| Compound | Space group | Method | Result |
|---|---|---|---|
| Cs4ClF3 | Pmmn | ML-r2SCAN | mh 3.7 m_0 |
| Ti2VCl6 | I-4, #82 | ML-r2SCAN+rVV10 | mh 17.2 m_0 |
| Be2Sn2SbP3 | C2 | ML-r2SCAN+rVV10 | mh 0.302 m_0 |
| C5HBrClN3Te | P21/c, #14 | ML-r2SCAN+rVV10 | mh 2.73 m_0 |
| Cs2InSmS4 | Pca21, #29 | ML-r2SCAN+rVV10 | mh 1.68 m_0 |
| zinc metatitanate | R-3, #148 | ML-r2SCAN | mh 2.25 m_0 |
| Y3Cu3Ru2O14 | P21, #4 | ML-r2SCAN, averaged at 300 K, over all directions | avg. mh* 7.1 m_0 |
| TaVO4 | C2/m, #12 | ML-r2SCAN+U | mh 11.7 m_0 |
| BiGaSe3 | R3m, #160 | ML-HSE06 with spin-orbit coupling where it matters, averaged at 300 K, over all directions | HSE06 mean hole effective mass mh* 0.52 m_0 |
| Ba2BeGe2O7 | P-421m, #113 | ML-r2SCAN | mh 6.4 m_0 |
| ordered BiAsTe1.5Se1.5 | R3m, #160 | ML-r2SCAN+rVV10 | mh 0.33 m_0 |
| Ba3Sn2 | P43212, #96 | ML-r2SCAN+rVV10 | mh 1.74 m_0 |
| Cs2KSbSe4 | I-42m | ML-r2SCAN+rVV10 | mh 2.29 m_0 |
| Np2N3H | P3m1, #156 | ML-r2SCAN | mh 4.7 m_0 |
| SrBi2S4 | R-3m, #166 | an ML model of a calculation of effective masses (r2SCAN on HSE06+D3's structure, without spin-orbit coupling) | avg. mh* 0.93 m_0 |
| PbCd(BO3)2 | R-3 | ML-r2SCAN | mh 1.96 m_0 |
| C14H8NbN4S2 | P-1, #2 | ML-r2SCAN+rVV10 | mh 6.9 m_0 |
| Tb4Dy3YS12 | C2/m, #12 | ML-r2SCAN | mh 0.84 m_0 |
| BaSi7N10 | P1, #1 | ML-r2SCAN | mh 2.73 m_0 |
| SrAcCrO4 | I4mm, #107 | ML-r2SCAN+U | mh 4.6 m_0 |
| Cs3Al2As3 | P21/m, #11 | ML-r2SCAN+rVV10 | mh 1.50 m_0 |
| sodium hexachloroplumbate | R-3, #148 | ML-r2SCAN+rVV10 | mh 4.6 m_0 |
| MgMnSe2 | P1, #1 | ML-HSE06 with spin-orbit coupling where it matters, averaged at 300 K, over all directions | HSE06 mean hole effective mass mh* 2.03 m_0 |
| Tl2Cd3Te4 | Pnma, #62 | ML-r2SCAN+rVV10 | mh 0.67 m_0 |